{"compound": "orthorhombic La6Mg5Ag", "space_group": "Cmmm", "method": "ML-r2SCAN", "interband ε2 (2 eV)": 17}
{"compound": "Bi4CuP4O", "space_group": "C2/m", "method": "ML-r2SCAN+rVV10", "net magnetic moment [μB per atom]": 0.00}
{"compound": "tetragonal Ag2CdGeTe4", "space_group": "I-4", "method": "ML-r2SCAN", "Poisson ratio": 0.36}
{"compound": "InScPdSi", "space_group": "R3m", "method": "ML-r2SCAN+rVV10", "remark": "probably metallic, and in good metals electrons carry most of the heat", "minimum lattice thermal conductivity [W/(m K)]": 0.75}
{"compound": "orthorhombic SrCa2Se3", "space_group": "Immm", "method": "ML-r2SCAN+rVV10", "mean phonon frequency [cm-1]": 141}
{"compound": "monoclinic Rb2PuF7", "space_group": "C2/c", "method": "ML-r2SCAN", "electron density of states mass [m_e]": 21}
{"compound": "orthorhombic Sc4NiSi12", "space_group": "Cmmm", "method": "ML-r2SCAN", "interband ε2 (1 eV)": 38}
{"compound": "monoclinic C14H10CdN2O5", "space_group": "P2/c", "method": "ML-r2SCAN+SOC", "valence spin splitting [meV]": 0.0}